1. Ir2Mo3O12 (Ia-3d): ML-HSE estimated band gap 2.66 eV
2. triclinic W8Sb16O47Se (P1): ML-HSE estimated band gap 2.20 eV
3. monoclinic PaLiF5 (C2/c): ML-HSE estimated band gap 3.45 eV
4. V7Ru8Ga7 (Cmmm): ML-HSE estimated band gap 0.00 eV
5. monoclinic Cd2BeLu3Rb3C6O21 (C2/c): ML-HSE estimated band gap 5.44 eV
6. BaMgMo2O8 (P21/c): ML-PBE0 estimated band gap 6.58 eV
7. rhombohedral FeMn3CoF11 (R3c): ML-HSE estimated band gap 2.67 eV
8. cubic Sn6HfS8 (Fm-3m): ML-DD-r2SCANH with spin-orbit coupling estimated band gap 0.78 eV